Machine-learning estimates, not calculations

compound & space group & system & functional & migration barrier [eV] \\
\hline
SiC & F-43m & Nb migration by the interstitial mechanism, 3C, charge +4 & surrogate HSE06 & 2.7 \\